The (211) facet of Mg₈NiIn₅ in I4̄ was studied in ML-DFT-r2SCAN, where its work function Φ equals 3.77 eV.